Machine-learning estimates, not calculations

cubic LiZnP (110) deposited on orthorhombic RuSb2 (110) by estimated r²SCAN+rVV10 → work of separation 0.69 J/m²
rhombohedral MoS2 (0001) deposited on cubic Rb2S (111) by estimated r²SCAN+rVV10 → work of separation 0.26 J/m²